Machine-learning estimates, not calculations

We ran ML-estimated HSE on substitutional bismuth on the carbon site neighboring substitutional titanium on the silicon site in zinc-blende SiC (remark: shallow levels aren't counted) and found that its transition level below conduction band (+1/0) is 0.18 eV.
We ran ML-estimated HSE on P on Si's site next to interstitial Li in diamond cubic Si (space group Fd-3m) (remark: shallow levels aren't counted) and found that its transition level below conduction band (+2/0) is 0.27 eV.
We ran ML-predicted HSE on Nb on Hf's site next to interstitial O in HfO2 (space group Pca21) (remark: shallow levels aren't counted) and found that its transition level below conduction band (-1/-2) is 1.94 eV.
When substitutional calcium on the tungsten site neighboring substitutional zirconium on the tungsten site in 2H-WS2 is calculated with ML-HSE (remark: shallow levels aren't counted), the transition level below conduction band (-1/-2) is 0.77 eV.
We ran ML-estimated HSE on substitutional zinc on the silicon site neighboring the silicon vacancy in hafnon (HfSiO4) (remark: shallow levels aren't counted) and found that its transition level below conduction band (+2/+1) is 7.17 eV.
When B on Ge's site next to interstitial Cr in zinc-blende SiGe (space group F-43m) (an ordered alloy) is calculated with estimated HSE (remark: shallow levels aren't counted), the transition level below conduction band (+1/0) is 0.71 eV.
When Ag on Al's site next to C on Al's site in alpha-Al2O3 (space group R-3c) is calculated with ML-HSE (remark: shallow levels aren't counted), the transition level below conduction band (-1/-2) is 2.48 eV.
We ran ML-predicted HSE on substitutional barium on the zirconium site neighboring substitutional nitrogen on the oxygen site in monoclinic ZrO2 (space group P21/c, no. 14) (remark: shallow levels aren't counted) and found that its transition level below conduction band (+3/+2) is 3.7 eV.
We ran surrogate HSE on P on Si's site next to S on N's site in β-Si3N4 (space group P63/m) (remark: shallow levels aren't counted) and found that its transition level below conduction band (0/-2) is 1.3 eV.
When substitutional carbon on the oxygen site neighboring substitutional selenium on the oxygen site in ceria (CeO2) (space group Fm-3m, no. 225) is calculated with surrogate HSE (remark: shallow levels aren't counted), the transition level below conduction band (0/-2) is 0.47 eV.
We ran ML-HSE on substitutional lanthanum on the gallium site neighboring substitutional zinc on the gallium site in wurtzite GaN (space group P63mc, no. 186) (remark: shallow levels aren't counted) and found that its transition level below conduction band (+1/0) is 3.1 eV.
When substitutional tellurium on the oxygen site neighboring the zinc vacancy in InGaZnO4 (space group P2/m, no. 10) (atomically ordered alloy) is calculated with surrogate HSE (remark: shallow levels aren't counted), the transition level below conduction band (+2/0) is 1.35 eV.
We ran estimated HSE on substitutional calcium on the titanium site neighboring substitutional calcium on the titanium site in rutile TiO2 (space group P42/mnm, no. 136) (remark: shallow levels aren't counted) and found that its transition level below conduction band (0/-2) is 2.78 eV.
When beryllium on a lattice site neighboring antimony on a lattice site in diamond (C) is calculated with ML-HSE (remark: shallow levels aren't counted), the transition level below conduction band (+1/0) is 2.55 eV.
When substitutional carbon on the oxygen site neighboring the nickel interstitial in monoclinic Ga2O3 is calculated with ML-predicted HSE (remark: shallow levels aren't counted), the transition level below conduction band (0/-1) is 0.23 eV.
We ran ML-predicted HSE on Ga on Zr's site next to a vacancy of Zr in ZrSiO4 (space group I41/amd) (remark: shallow levels aren't counted) and found that its transition level below conduction band (0/-1) is 5.09 eV.
We ran estimated HSE on Lu on In's site next to P on O's site in bixbyite In2O3 (space group Ia-3) (remark: shallow levels aren't counted) and found that its transition level below conduction band (+1/-1) is 0.36 eV.
We ran surrogate HSE on N on O's site next to Si on La's site in hexagonal La2O3 (space group P-3m1) (remark: shallow levels aren't counted) and found that its transition level below conduction band (+3/0) is 3.15 eV.
When substitutional nitrogen on the oxygen site neighboring the vanadium interstitial in α-quartz GeO2 (space group P3121, no. 152) is calculated with ML-predicted HSE (remark: shallow levels aren't counted), the transition level below conduction band (+1/0) is 1.46 eV.
When substitutional copper on the gallium site neighboring substitutional phosphorus on the arsenic site in zinc-blende GaAs is calculated with surrogate HSE (remark: shallow levels aren't counted), the transition level below conduction band (0/-1) is 1.13 eV.
We ran ML-HSE on substitutional sodium on the zirconium site neighboring substitutional tungsten on the zirconium site in ordered Hf0.5Zr0.5O2 (space group Pc, no. 7) (atomically ordered alloy) (remark: shallow levels aren't counted) and found that its transition level below conduction band (-2/-3) is 1.47 eV.
We ran ML-estimated HSE on Cl on P's site next to interstitial Be in zinc-blende GaP (space group F-43m) (remark: shallow levels aren't counted) and found that its transition level below conduction band (+4/+2) is 2.23 eV.
When substitutional nitrogen on the phosphorus site neighboring substitutional titanium on the indium site in zinc-blende InP (space group F-43m, no. 216) is calculated with surrogate HSE (remark: shallow levels aren't counted), the transition level below conduction band (+1/0) is 0.54 eV.
When substitutional magnesium on the zinc site neighboring a zinc interstitial in zinc-blende ZnSe is calculated with ML-HSE (remark: shallow levels aren't counted), the transition level below conduction band (+2/0) is 0.39 eV.
When substitutional niobium on the aluminum site neighboring substitutional niobium on the aluminum site in wurtzite AlN (space group P63mc, no. 186) is calculated with ML-predicted HSE (remark: shallow levels aren't counted), the transition level below conduction band (+3/+2) is 3.48 eV.